We used a machine-learned model to estimate what the named method would give for every value below; these are not calculations or measurements. Some random noise has been added.

We consider the MnSi/SiGe(001) heterointerface hosting the Sb_Si substitutional defect (remark: an idealized interface), for which the ML-estimated r2SCAN interfacial segregation energy is -0.9 eV.
For the segregation energy (dopant energy at the best interface site minus that inside the semiconductor) of an interstitial S atom at the amorphous Ta0.9Nb0.1O2.5/Si(001) interface (remark: an idealized interface; a learned potential made the glass), ML-estimated r2SCAN yields -1.3 eV.
Question: For an interface holding N at 13.8 atoms per nm² between In(101) and C-ended ζ-Fe2N-type W2C(110) (remark: not checked against measurements), what is the film-substrate work of separation (including relaxation, with the impurity remaining on the surface where it is more stable) in ML-estimated r2SCAN? Answer: 0.87 J/m2.
The ML-estimated HSE06 result for the pair stabilization energy (energy saved by combining two neutral defects into a neutral complex) of a complex of the Zr interstitial and Ni occupying one In site at nearest-neighbour separation in bixbyite In2O3 is about 3.7 eV.
According to ML-estimated HSE06, the neutral-pair binding energy for one H atom in an interstitial position immediately neighbouring a single Ni interstitial in germanium equals 1.6 eV.
If you need the pair stabilization energy (energy saved by combining two neutral defects into a neutral complex) for one Ru atom in an interstitial position paired with Br at a site normally held by Si at nearest-neighbour distance in Si (Fd-3m), ML-estimated HSE06 gives 1.6 eV.
For a system consisting of Se on the Si sublattice at the Si(110) face beneath a layer of Mg (remark: an idealized interface), the ML-estimated r2SCAN segregation energy (best interface site versus semiconductor bulk, negative values favour pile-up) is -2.20 eV.
The ML-estimated r2SCAN relaxed film-substrate work of separation for a film of W(110) on Fe2P-type Pd2Si(10-11) with S at a dose of 8.2e14 cm^-2 at the interface (remark: not checked against measurements) is 0.5 J/m2.
We report the ML-estimated r2SCAN segregation energy (best interface site versus semiconductor bulk, negative values favour pile-up) for Sb substituting for Si at the plane of contact between amorphous Ti0.6Zn0.4O1.6 and SiGe(001) (remark: an idealized interface; a learned potential made the glass) as about -0.3 eV.
The ML-estimated HSE06 pair stabilization energy (energy saved by combining two neutral defects into a neutral complex) for the nearest-neighbour configuration of substitutional Na on the Mo site and an adsorbed Hf atom in monolayer MoS2 is 6.5 eV.
For a system consisting of Sb(0001) deposited over 7.5 atoms of C per square nanometre on C-ended ζ-Fe2N-type W2C(110) (remark: this method has passed no lab check, and failed one on pairs that react), the ML-estimated r2SCAN+rVV10 relaxed film-substrate work of separation is 0.75 J/m2.
For one Mn atom in an interstitial position trapped by the vacancy-dopant cluster Bi2V in Si (remark: all defects neutral), we find the ML-estimated HSE06 incremental interstitial binding energy to be 2.0 eV.
Note on Zn occupying one Ge site at an interface site in the PtGe2/Ge(111) stack (remark: an idealized interface): energy of segregation (dopant at the optimal interface site minus dopant in the semiconductor) with ML-estimated r2SCAN is -1.18 eV.
Property: binding energy (separated minus paired, all defects neutral); system: a pair of adjacent defects in SiGe (F-43m) comprising interstitial Au and substitutional Mg on the Si site; ML-estimated HSE06 value: 1.56 eV.
The ML-estimated r2SCAN value of the segregation energy (negative when the best interface site is more stable than a site inside the semiconductor) for a single Pd interstitial at the plane of contact between Hf3Si2 (U3Si2 type) and Si(111) (remark: an idealized interface) is about -2.2 eV.
Going by ML-estimated HSE06, the neutral-pair binding energy (positive when the pair is more stable than its separate neutral parts) for a pair of adjacent defects in C comprising a single B interstitial and substitutional Sb on the C site should be about 2.0 eV.
According to ML-estimated HSE06, the cumulative binding energy for the S2Al2V complex in silicon (remark: all defects neutral) equals 7.1 eV.
The value we adopt for the ML-estimated r2SCAN+rVV10 separation energy per unit area (after relaxation, impurity kept on the side that minimizes the energy) of Cu(001) in contact with 4H-type SiC(11-20) across an interface containing B at an areal density of 9.3 nm^-2 (remark: this method failed its lab check) is 3.0 J/m².
